Output of a DFT surrogate for materials that may not exist:

When tetragonal NdCrUO (P4/nmm, No. 129) is calculated with ML-HSE06 hybrid DFT (remark: 4f levels left out), the predicted band gap is 0.00 eV.